Approximate values from a learned model for real and hypothetical materials (not calculations)

With ML-r2SCAN+rVV10, we obtain for SnNb2Te6 (space group C2/m) a lattice vibrational free energy at 200 K of -12.7 meV per atom.

Calculations on triclinic C2H5CdN3O5Se (space group P-1) with ML-r2SCAN+rVV10 yield a lattice vibrational free energy at 200 K of 153.4 meV per atom.

With ML-r2SCAN meta-GGA, we obtain for tetragonal CaZrP2O8 (space group I-4m2) a lattice vibrational free energy at 200 K of 84.3 meV per atom.

Calculations on tetragonal RbMoO(PO4)Cl (space group P4/nmm) with ML-r2SCAN+U yield a lattice vibrational free energy at 200 K of 57.1 meV per atom.

With ML-r2SCAN meta-GGA, we obtain for monoclinic lithium neodymium tetraphosphate (LiNdP4O12) (space group C2/c) a lattice vibrational free energy at 200 K of 89.6 meV per atom.

With ML-r2SCAN+rVV10, we obtain for Si2(CN2)N2 (space group Cmc21) a lattice vibrational free energy at 200 K of 115.6 meV per atom.

Calculations on orthorhombic CaSnN2 (space group Pna2_1) with ML-r2SCAN meta-GGA yield a lattice vibrational free energy at 200 K of 51.7 meV per atom.

Calculations on tetragonal Na3Co(BS2)6 (space group P4_2/mnm) with ML-r2SCAN+U yield a lattice vibrational free energy at 200 K of 49.0 meV per atom.

Calculations on monoclinic Ca2RhPtO6 (space group P2_1/c) with ML-r2SCAN meta-GGA yield a lattice vibrational free energy at 200 K of 55.5 meV per atom.

With ML-r2SCAN+U, we obtain for hexagonal octalithium silicate (Li8SiO6) (space group P6_3cm) a lattice vibrational free energy at 200 K of 80.8 meV per atom.

With ML-r2SCAN+rVV10, we obtain for rhombohedral Al8Pd3PtBr32 (space group R3) a lattice vibrational free energy at 200 K of -7.6 meV per atom.

Calculations on tetragonal Li2SnSiS4 (space group I-42m) with ML-r2SCAN meta-GGA yield a lattice vibrational free energy at 200 K of 28.4 meV per atom.

Calculations on orthorhombic Sr2LaAlS5 (space group Cmc2_1) with ML-r2SCAN+rVV10 yield a lattice vibrational free energy at 200 K of 14.6 meV per atom.

With ML-r2SCAN+U, we obtain for monoclinic CdCoP2O7 (space group P2_1/c) a lattice vibrational free energy at 200 K of 78.1 meV per atom.

With ML-r2SCAN meta-GGA, we obtain for hexagonal magnesium selenide (MgSe) (space group P6_3/mmc) a lattice vibrational free energy at 200 K of 11.9 meV per atom.

Calculations on orthorhombic SrCa2CrN4 (space group Pmn2_1) with ML-r2SCAN meta-GGA yield a lattice vibrational free energy at 200 K of 54.8 meV per atom.